Machine-learning estimates, not calculations

surrogate r2SCAN+rVV10 run on CaAgAs(101̄0)/AlTaO₄(001) interface finished: work of separation = 0.98 J/m²
surrogate r2SCAN+rVV10 run on TiAl(110)/Pt₂Si₃(101̄0) interface finished: work of separation = 2.92 J/m²
surrogate r2SCAN+rVV10 run on P-3m1 TiS2(0001) on Pnma SnS(100) finished: work of separation = 0.49 J/m²
surrogate r2SCAN+rVV10 run on La(111) on a C-ended Ti₃AlC(111) (antiperovskite structure) substrate (remark: this method has passed no lab check, and failed one on pairs that react) finished: work of separation = 3.03 J/m²
surrogate r2SCAN+rVV10 run on CuAu(001)/Ni₂B(110) interface finished: work of separation = 3.99 J/m²
surrogate r2SCAN+rVV10 run on Pnma PtSi(100) on Pa-3 CuS2(100) finished: work of separation = 1.24 J/m²
surrogate r2SCAN+rVV10 run on MoP(101̄0)/Y₃Ge₄(001) interface finished: work of separation = 2.07 J/m²
surrogate r2SCAN+rVV10 run on Cmcm YBO3(100) on P21/m HfS3(001) finished: work of separation = 0.46 J/m²
surrogate r2SCAN+rVV10 run on TbHg(110)/MoGe₂(001) interface finished: work of separation = 2.75 J/m²
surrogate r2SCAN+rVV10 run on RhSi(110)/RuSi(110) interface (remark: this method failed a lab check: work of separation) finished: work of separation = 4.65 J/m²
surrogate r2SCAN+rVV10 run on Pnnm CaBr2(010) on P4mm PbTiO3(210) finished: work of separation = 0.85 J/m²
surrogate r2SCAN+rVV10 run on Fm-3m Rh(100) on Pm-3m TbMg(111) finished: work of separation = 4.3 J/m²
surrogate r2SCAN+rVV10 run on LiGa(111)/Sb₂Te₂Se(0001) interface (remark: this method failed a lab check: work of separation) finished: work of separation = 0.54 J/m²
surrogate r2SCAN+rVV10 run on ScTe(101̄3)/RuAl(111) interface finished: work of separation = 3.81 J/m²
surrogate r2SCAN+rVV10 run on P-3m1 Ta2C(01-11) on Pm-3m BaNbO3(100) finished: work of separation = 2.61 J/m²
surrogate r2SCAN+rVV10 run on MoN(101̄0)/GaAs(110) interface (remark: this method failed a lab check: work of separation) finished: work of separation = 1.94 J/m²